Calculated results with some random noise added

- monoclinic HfO2, Ti substituting for Hf as a nearest neighbour of substitutional In on the Hf site: approximate HSE06 ε(0/-1) above the valence band maximum 1.15 eV
- bixbyite In2O3, C at a site normally held by O directly beside the Ti_In substitutional defect: approximate HSE06 (remark: C_O–Ti_In(+7) has rearranged away from the named sites; the host may rearrange around C_O–Ti_In(+7); C_O–Ti_In(+7) may not be converged; the host may rearrange around C_O–Ti_In(+5); C_O–Ti_In(+5) may not be converged) transition level above valence band (+7/+5) 1.71 eV
- monoclinic ZrO2, Nb on Zr's site next to a vacancy of Zr: approximate HSE06 (remark: the host may rearrange around Nb_Zr–v_Zr(+1); the host may rearrange around Nb_Zr–v_Zr(0)) +1/0 charge-state transition energy above the VBM 1.67 eV
- quartz-type GeO2, vacant Ge site beside P on the Ge site: approximate HSE06 (remark: the host may rearrange around P_Ge–v_Ge(+1); the host may rearrange around P_Ge–v_Ge(0); P_Ge–v_Ge can rearrange into a lower defect) +1/0 level relative to the VBM 2.91 eV
- HfZrO4 (Pc), W on Hf's site next to a vacancy of O, an ordered alloy: approximate HSE06 ε(+4/+3) above the valence band maximum 2.73 eV
- α-quartz SiO2, Sn substituting for Si beside a S atom occupying an O site: approximate HSE06 (remark: S_O–Sn_Si(+3) may not be converged) location of ε(+3/+1) above the valence band edge 1.2 eV
- diamond, nearest-neighbour pair of the O-on-C substitution and a single N atom replacing C: approximate HSE06 +1/0 level relative to the VBM 2.77 eV
- 4H-SiC (P63mc), B_Si-B_Si pair: approximate HSE06 (remark: the host may rearrange around B_Si–B_Si(+2); at or just beyond a band edge in HSE06) ε(+2/0) above the valence band maximum -0.08 eV
- rhombohedral LaAlO3, nearest-neighbor pair of a strontium atom occupying a lanthanum site and calcium at a lanthanum site: approximate HSE06 ε(-1/-2) − E_V 0.66 eV
- wurtzite AlN, single N vacancy paired with the Al vacancy at nearest-neighbour distance: approximate HSE06 (0/-1) level measured from the valence band maximum 2.19 eV
- bixbyite Y2O3, nearest-neighbor pair of a H atom at an interstitial site and a vacant O site: approximate HSE06 (remark: the atom fills the vacancy) transition level above valence band (+3/+1) 1.47 eV
- α-Al2O3, nearest-neighbor pair of a Zn_Al substitution and Ca at an Al site: approximate HSE06 ε(0/-1) above the valence band maximum 1.21 eV